ML estimates for possibly hypothetical materials:

Compound & Space group & Functional & Interband ε2 (0.5 eV) \\
\hline
Ba₂Pd₅Ge₄ & Fmmm & ML-DFT-r2SCAN & 65 \\
Co₆PtSi & Pm-3 & ML-DFT-r2SCAN & 92 \\
Sb6Tb3P2Se & C2/m & ML-DFT-r2SCAN & 38.5 \\
Al₄RhIr₃ & I4/mmm & ML-DFT-r2SCAN & 36.0 \\
Sr₆In₃GaSn₆ & Cmcm & ML-DFT-r2SCAN & 29.2 \\
Ta₂NbMo & Fm-3m & ML-DFT-r2SCAN & 33.7 \\
Pt₃Pd₇ & I4/mmm & ML-DFT-r2SCAN & 111 \\
dichromium carbide & Pnma & ML-DFT-r2SCAN & 64 \\
Mg₆Zn₅Ga & P2/m & ML-DFT-r2SCAN & 134 \\
LaCrIn₅ & P4/mmm & ML-DFT-r2SCAN & 55 \\
ZrPdAu4 & C2/m & ML-DFT-r2SCAN & 52 \\
ZrNiRhGa & I-4m2 & ML-DFT-r2SCAN & 43.4 \\
Hf₂RhAu₃ & P4mm & ML-DFT-r2SCAN & 23.2 \\
YPdIn & P6₃/mmc & ML-DFT-r2SCAN & 44.7 \\
Ti2B & I4/mcm & ML-DFT-r2SCAN & 55 \\
LuScZn3Ge3 & P4/mmm & ML-DFT-r2SCAN & 49 \\